Surrogate-model predictions

When the Sb–F complex (SbSi–FSi) in zinc-blende SiGe (ordered alloy) is calculated with estimated DFT-HSE06 (remark: shallow levels aren't counted), the (0/−) charge transition level above the VBM is 1.07 eV.
When the O–N complex (O_i–N_i) in 2H-WS2 [P63/mmc] is calculated with surrogate DFT-HSE06 (remark: shallow levels aren't counted), the (0/−) charge transition level above the VBM is 0.73 eV.
When the vacancy–N complex (VO–NO) in monoclinic HfO2 is calculated with ML-DFT-HSE06 (remark: shallow levels aren't counted), the (+/0) charge transition level above the VBM is 4.04 eV.
When Hf on Ga's site next to Hf on Ga's site in zinc-blende GaP [F-43m] is calculated with estimated DFT-HSE06 (remark: shallow levels aren't counted), the (2+/+) charge transition level above the VBM is 2.1 eV.
When the H–Cl complex (H_i–Cl_As) in AlAs is calculated with ML-predicted DFT-HSE06 (remark: shallow levels aren't counted), the (+/0) charge transition level above the VBM is 1.86 eV.
When the O–La complex (O_i–La_Zn) in InGaZnO4 [P2/m] (ordered alloy) is calculated with surrogate DFT-HSE06 (remark: shallow levels aren't counted), the (2+/+) charge transition level above the VBM is 0.21 eV.
When the N–Fe complex (N_i–Fe_Ti) in tetragonal SrTiO3 is calculated with estimated DFT-HSE06 (remark: shallow levels aren't counted), the (0/−) charge transition level above the VBM is 1.84 eV.
When Al on Si's site next to As on N's site in beta-Si3N4 [P63/m] is calculated with ML-predicted DFT-HSE06 (remark: shallow levels aren't counted), the (3+/2+) charge transition level above the VBM is 0.37 eV.
We ran estimated DFT-HSE06 on the H–Cu complex (H_i–Cu_i) in alpha-Al2O3 (remark: shallow levels aren't counted) and found that its (3+/2+) charge transition level above the VBM is 2.17 eV.
We ran estimated DFT-HSE06 on Mg on Al's site next to Nb on Al's site in wurtzite AlN [P63mc] (remark: shallow levels aren't counted) and found that its (+/0) charge transition level above the VBM is 3.49 eV.
When S on Si's site next to interstitial Co in diamond cubic Si [Fd-3m] is calculated with ML-predicted DFT-HSE06 (remark: shallow levels aren't counted), the (+/0) charge transition level above the VBM is 1.01 eV.
We ran estimated DFT-HSE06 on the H–W complex (H_i–W_B) in zinc-blende BN (remark: shallow levels aren't counted) and found that its (+/0) charge transition level above the VBM is 3.48 eV.
When Ga on Ge's site next to Ta on Ge's site in α-quartz GeO2 [P3121] is calculated with ML-estimated DFT-HSE06 (remark: shallow levels aren't counted), the (+/0) charge transition level above the VBM is 0.7 eV.
When the Fe–Ca complex (Fe_i–Ca_In) in InP is calculated with surrogate DFT-HSE06 (remark: shallow levels aren't counted), the (0/−) charge transition level above the VBM is 1.34 eV.
We ran surrogate DFT-HSE06 on the Co–Al complex (Co_i–Al_Si) in 4H-SiC (remark: shallow levels aren't counted) and found that its (+/0) charge transition level above the VBM is 1.2 eV.
When the Co–Ga complex (Co_i–Ga_Zr) in HfZrO4 [Pc] (ordered alloy) is calculated with ML-predicted DFT-HSE06 (remark: shallow levels aren't counted), the (2−/3−) charge transition level above the VBM is 5.41 eV.